Surrogate-model predictions

CoGa(110)/Ca3BiN(110) by ML-r2SCAN+rVV10 (remark: this method failed a lab check: work of separation) => work of separation 1.17 J m⁻²
Y2C3(110)/MgTe2(110) by ML-r2SCAN+rVV10 (remark: this method failed a lab check: work of separation) => work of separation 2.13 J m⁻²
rhombohedral Al2O3(01-12)/ZrGeO4(001) by ML-r2SCAN+rVV10 => work of separation 2.9 J m⁻²
Au(100)/LiCoO2(0001) by ML-r2SCAN+rVV10 (remark: this method failed a lab check: work of separation) => work of separation 0.97 J m⁻²
Ni(100)/CuAu3(110) by ML-r2SCAN+rVV10 => work of separation 3.37 J m⁻²
PdCoO2(01-15)/ilmenite-type CaSnO3(0001) by ML-r2SCAN+rVV10 (remark: this method failed a lab check: work of separation) => work of separation 1.32 J m⁻²
Ag(111)/Nb3Pt(110) by ML-r2SCAN+rVV10 => work of separation 2.89 J m⁻²
BeO(11-20)/Sr3V2O8(0001) by ML-r2SCAN+rVV10 => work of separation 0.64 J m⁻²
Co2FeAl(100)/TiB(001) by ML-r2SCAN+rVV10 => work of separation 4.63 J m⁻²
ScSi(001)/FeB(001) by ML-r2SCAN+rVV10 => work of separation 2.77 J m⁻²
MnBi(10-10)/Nb3S4(10-10) by ML-r2SCAN+rVV10 => work of separation 1.07 J m⁻²
film of Sc(0001) on PtCoO2(11−20) by ML-r2SCAN+rVV10 (remark: this method has passed no lab check, and failed one on pairs that react) => work of separation 5.06 J m⁻²
MgCu2(100)/BeSiN2(010) by ML-r2SCAN+rVV10 (remark: this method failed a lab check: work of separation) => work of separation 2.25 J m⁻²
LaSb(100)/FeF2(110) by ML-r2SCAN+rVV10 (remark: this method failed a lab check: work of separation) => work of separation 1.14 J m⁻²
Ta5Si3(110)/CrB4(001) by ML-r2SCAN+rVV10 => work of separation 4.59 J m⁻²
BaPd(010)/LiGa(111) by ML-r2SCAN+rVV10 => work of separation 0.89 J m⁻²
CoPt(101)/ZrTe2(0001) by ML-r2SCAN+rVV10 => work of separation 1.03 J m⁻²
Hf3Si2(100)/Ti2Se(100) by ML-r2SCAN+rVV10 => work of separation 3.11 J m⁻²
film of Ti(0001) on ZnF2(110) by ML-r2SCAN+rVV10 (remark: this method failed a lab check: a work of adhesion's change between two substrates) => work of separation 2.33 J m⁻²
CoSi2(111)/AgAlTe2(101) by ML-r2SCAN+rVV10 (remark: this method failed a lab check: work of separation) => work of separation 1.12 J m⁻²
Ba2CaWO6(101)/trigonal Pr2O3(0001) by ML-r2SCAN+rVV10 => work of separation 1.02 J m⁻²
Ru(0001)/CuBS2(110) by ML-r2SCAN+rVV10 (remark: this method failed a lab check: work of separation) => work of separation 1.82 J m⁻²
Mn5Ge3(10-10)/hexagonal CdS(11-20) by ML-r2SCAN+rVV10 (remark: this method failed a lab check: work of separation) => work of separation 1.01 J m⁻²
BaF2(110)/CsF(100) by ML-r2SCAN+rVV10 => work of separation 0.53 J m⁻²
I41/amd Sn(110) on Pm-3m SrTl(110) by ML-r2SCAN+rVV10 => work of separation 1.48 J m⁻²
Sn(110)/BaTe2(101) by ML-r2SCAN+rVV10 (remark: this method failed a lab check: work of separation) => work of separation 0.79 J m⁻²
R-3m Bi2Se3(0001) on P42/ncm AuBr(001) by ML-r2SCAN+rVV10 => work of separation 0.19 J m⁻²
P42/mnm SnO2(110) on Fm-3m KBr(100) by ML-r2SCAN+rVV10 => work of separation 0.54 J m⁻²
B6As(01-12)/SrCN2(01-12) by ML-r2SCAN+rVV10 => work of separation 1.38 J m⁻²
Pnma HfSi(001) on R-3 Pd20Te7(11-20) by ML-r2SCAN+rVV10 => work of separation 3.26 J m⁻²
PbI2(0001)/AlAs(111)A by ML-r2SCAN+rVV10 => work of separation 0.26 J m⁻²
SrNb4O6(001)/Hf5Ge3(10-10) by ML-r2SCAN+rVV10 => work of separation 2.18 J m⁻²